ML-r2SCAN gives orthorhombic Ga2 Hf1 O5(0 1 1) in Cmcm (from the bulk band edges) an ionisation energy of 7.31 eV.
ML-HSE06 gives triclinic C₁₀H₄O₄Pb(1 0 1) in P1̄ (from the bulk band edges) an ionisation energy of 6.81 eV.